PbGa₂Yb₂O₈ (C2/c, No. 15) by ML-HSE06 → birefringence δ 0.04